Surrogate-model predictions

| formula | functional | W_sep [J m⁻²] |
|---|---|---|
| CaZnF₄(101)/ZnCN₂(110) stack | surrogate r²SCAN+rVV10 | 0.98 |
| Fm-3m Al(111) on P6/mmm ThNi2(10-10) | surrogate r²SCAN+rVV10 | 4.07 |